formula	theory	remark	conduction band step from GaAs0.9375P0.0625 to ZnSe [eV]
GaAs0.9375P0.0625/ZnSe on AlAs0.875P0.125(001)	ML-HSE06 + SOC	this method failed a lab check	0.1